Neural-network predictions for possibly hypothetical materials (not first-principles results):

Within ML-r2SCAN, the (010) surface of Hf2CoGa3 in Cm is found to have a surface energy of 1.7 J/m². Within ML-r²SCAN+U+rVV10, Co₄Ag₃Ir₂Cl₂₀ in C2/m is found to have a plasma frequency of 0.7 eV.